Rough figures, taken from calculations and perturbed at random.

Based on approximate r²SCAN+rVV10 with HSE06 band edges, the CBM of GeH relative to MoSi2N4 for 1L-GeH/1L-MoSi2N4 is estimated at 0.48 eV.
System: F on N's site next to In on Ga's site in wurtzite GaN (P63mc); functional: approximate r²SCAN; ΔE relative to the closest pair (lowest found, q = +2, d = 3.23 Å): about 0.3 eV.
Estimated n-type SBH for Fm-3m NiSi2(111) on R-3m KNdTe2(10-14) (remark: this method failed a lab check: a barrier's change between two metals on one substrate; 4f levels left out) (approximate r²SCAN+rVV10 with HSE06 band edges): about 1.2 eV.
If approximate r²SCAN is used for the C_Si–S_O complex in quartz (SiO2) (P3221, No. 154) (remark: C_Si–S_O can rearrange into a lower defect), the resulting complex binding energy ((C_Si–S_O)^+ from C_Si^0 + S_O^+, positive = bound) is 1.83 eV.
Approximate r²SCAN+rVV10 with HSE06 band edges | 1L-WS2/1L-ZrSe3 (remark: this method failed a lab check: barrier for holes) | VBM of ZrSe3 relative to WS2 | about 0.10 eV
The approximate r²SCAN (VASP, unrelaxed) functional places the dopant segregation energy referenced to the bulk for the Ge/amorphous Ti0.50Ge0.50 interface (sample 1) with As in place of Ge at site 3 of layer 1 (neighboring atoms: 2 Ti and 3 Ge) at about -0.9 eV.
The predicted VBM of GaSe relative to MoSTe for 1L-MoSTe/1L-GaSe (remark: this method failed a lab check: barrier for holes), using approximate r²SCAN+rVV10 with HSE06 band edges, is -1.3 eV.
Q: What is the approximate r²SCAN complex binding energy ((B_Si–Cl_C)^+ from B_Si^- + Cl_C^2+, positive = bound) for B on Si's site next to Cl on C's site in 4H-SiC (P63mc)? A: 2.10 eV.
According to approximate r²SCAN+rVV10 with HSE06 band edges, the VBM of AlTaO4 relative to ScAlN2 for orthorhombic ScAlN2 (110) [wurtzite (10-10)] covered by orthorhombic AlTaO4 (010) equals -2.30 eV.
